Calculated results with some random noise added

We ran approximate HSE06 on As on Ge's site next to B on Ge's site in diamond-cubic Ge (Fd-3m) and found that its binding energy for E_F pinned at mid-gap is 0.32 eV.

We ran approximate HSE06 on the Si_Ga-V_P complex in zinc-blende GaP (remark: Si_Ga–v_P can rearrange into a lower defect; v_P can rearrange into a lower defect) and found that its fixed-charge binding energy for Si_Ga(+1) + v_P(-2) → Si_Ga–v_P(-1) is 1.18 eV.

We ran approximate HSE06 on B_int with charge +3 in rhombohedral LiTaO3 and found that its energy barrier for diffusion (excluding formation) (along [1 2 -1]) is 0.78 eV.

We ran approximate HSE06 on a complex of Cl replacing an O atom and S on the O site in wurtzite ZnO (P63mc) and found that its stabilization energy of the pair in Cl_O(+1) + S_O(0) → Cl_O–S_O(+1) is -0.14 eV.

When the nearest-neighbour pair of one H atom in an interstitial position and substitutional Al on the Si site in α-quartz SiO2 is calculated with approximate HSE06 (remark: Al_Si–H_i(-2) is lower with its parts further apart), the position of the 0/-2 level above the VBM is 6.84 eV.

When aluminum at a lanthanum site in hexagonal La2O3 is calculated with approximate HSE06, the CBM-referenced depth of ε(+1/0) is 4.58 eV.

We ran approximate HSE06 on a missing aluminum atom beside a Mg_Al substitution in θ-Al2O3 (remark: Mg_Al–v_Al(-3) may not be converged; Mg_Al–v_Al can rearrange into a lower defect) and found that its complex binding energy, Mg_Al(-1) + v_Al(-2) → Mg_Al–v_Al(-3) is -0.69 eV.

We ran approximate r2SCAN on interstitially diffusing H in charge state +1 in Sc2O3 (bixbyite) and found that its migration barrier (in all three dimensions) is 0.66 eV.

When the Nb_Zr-O_i complex in monoclinic ZrO2 is calculated with approximate HSE06 (remark: Nb_Zr–O_i(+1) is lower with its parts further apart), the distance of the +2/+1 level below the conduction band is 5.18 eV.

When Al occupying one Hf site next to the Ti_Hf substitutional defect in HfO2 (Pca21) is calculated with approximate HSE06, the binding energy, neutral complex from neutral partners is 0.26 eV.

We ran approximate HSE06 on substitutional B on the Al site paired with the Li_Al substitutional defect at nearest-neighbour distance in wurtzite AlN and found that its charge-conserving binding energy for B_Al(0) + Li_Al(-1) → B_Al–Li_Al(-1) is 0.37 eV.

When a vacancy on the Mo site beside a Se atom occupying a S site in 2H-MoS2 (P63/mmc) is calculated with approximate HSE06, the energy gain upon Se_S(0) + v_Mo(-2) → Se_S–v_Mo(-2) is 0.54 eV.